Subject: Pd0.99Rh0.01 ML-estimated formation enthalpy
Hi, the value is -0.01 eV/atom.